A fitted model's guesses for possibly hypothetical materials (not simulated directly).

| crystal | theory | remark | hole barrier from the first layer into the second [eV] |
|---|---|---|---|
| Zn₀.₅₆₂₅Cd₀.₄₃₇₅S₀.₆₂₅Te₀.₃₇₅/Hg₀.₅₆₂₅Mg₀.₄₃₇₅S, strained to Hg₀.₅₆₂₅Mg₀.₄₃₇₅S (001) | ML-HSE06+SOC | this method failed a lab check | 0.92 |
| Al₀.₄₃₇₅Ga₀.₅₆₂₅As₀.₃₁₂₅P₀.₆₈₇₅/AlAs₀.₁₂₅P₀.₈₇₅, strained to GaP (001) | ML-HSE06+SOC | this method failed a lab check | 0.49 |
| InP/AlAs₀.₅Sb₀.₅, strained to InAs (001) | ML-HSE06+SOC | this method failed a lab check | -0.28 |
| In0.25Ga0.75As/In0.875Ga0.125As0.3125P0.6875 on InP(001) | ML-HSE06+SOC | this method failed a lab check | 0.35 |
| Al₀.₁₈₇₅Ga₀.₈₁₂₅N/In₀.₀₆₂₅Al₀.₁₈₇₅Ga₀.₇₅N, strained to AlN (101̄0) | ML-HSE06+SOC | this method failed a lab check | -0.13 |
| In0.4375Ga0.5625P/Zn0.125Mg0.875S0.875Se0.125 on GaAs(001) | ML-HSE06+SOC | this method failed a lab check | 1.75 |
| In₀.₈₁₂₅Al₀.₁₈₇₅As/MgS₀.₃₁₂₅Te₀.₆₈₇₅, strained to InSb (110) | ML-HSE06+SOC | this method failed a lab check | 0.89 |
| MgS₀.₅₆₂₅Se₀.₄₃₇₅/Al₀.₆₂₅Ga₀.₃₇₅As, strained to Ge (110) | ML-HSE06+SOC | this method failed a lab check | -1.97 |